- Sn(100) on NaTaO3(010) (orthorhombic perovskite structure): ML-r²SCAN+rVV10 with HSE06 band edges Schottky barrier height for electrons 0.4 eV